ML estimates for materials that may not exist (not simulated directly)

Mg5Sc10Ru6Au9 (Cmmm)
functional: ML-r2SCAN meta-GGA
dip reflectance: 47.9 %

intermetallic Sc2Pd9Ir (P4/mmm, No. 123)
functional: ML-r2SCAN meta-GGA
dip reflectance: 53.5 %

Y3Zn2CuSn7Au (P-4m2)
functional: ML-r2SCAN meta-GGA
dip reflectance: 57.0 %

actinium terbium iridium sulfide AcTb2IrS2 (P-4, No. 81)
functional: ML-r²SCAN+rVV10
dip reflectance: 24.1 %

BaSr5Nb3As6P4 (P4mm)
functional: ML-r²SCAN+rVV10
dip reflectance: 33.7 %

intermetallic RbAl8 (Fddd, No. 70)
functional: ML-r2SCAN meta-GGA
dip reflectance: 75.4 %

intermetallic NiAuSn (F-43m, No. 216)
functional: ML-r2SCAN meta-GGA
dip reflectance: 50.1 %

intermetallic V4GaAl (P4/mmm, No. 123)
functional: ML-r2SCAN meta-GGA
dip reflectance: 51.0 %

zirconium copper niobium nitride Zr3CuNb3N8 (R-3m, No. 166)
functional: ML-r2SCAN meta-GGA
dip reflectance: 26.9 %

ZrBaLaIn (F-43m)
functional: ML-r2SCAN meta-GGA
dip reflectance: 52.3 %

scandium platinum silicide Sc3Pt2Si3 (Cmcm, No. 63)
functional: ML-r2SCAN meta-GGA
dip reflectance: 42.9 %

barium lanthanum silicide BaLaSi4 (C2221, No. 20)
functional: ML-r2SCAN meta-GGA
dip reflectance: 45.5 %